2L-TcCl3 / ML-r2SCAN+rVV10 (remark: this method failed a lab check) / work of separation 0.226 J/m²
cubic Sc4C3(100)/cubic CaO(100) heterointerface / ML-r2SCAN+rVV10 with HSE06 band edges / valence offset (film less substrate) 3.88 eV
Fe1 Ge1 K2 O4 [Pca2_1, #29] / ML-r2SCAN+U / electron effective mass 0.48 electron masses
Mg5Ga2/ZnTe(001) Schottky contact / ML-r2SCAN with HSE06 band edges (remark: this method failed a lab check) / electron barrier 0.82 eV
Zr3In4Ni2P8 [C2/m] / ML-r2SCAN meta-GGA (remark: without LO-TO splitting) / highest zone-center phonon 369 cm⁻¹
Ag2KGdF6 [P21/c], K and Ag on each other's sites, charge: 0 / ML-r2SCAN meta-GGA / energy to exchange two nearby atoms 0.21 eV
Ge1 Hf2 Si3 Zr2(13-1) [Cm, #8] / ML-DFT (PBEsol) / work function 4.20 eV
Sr2Ga4GeP3 [P-1] / ML-r2SCAN meta-GGA / plasma frequency 3.55 eV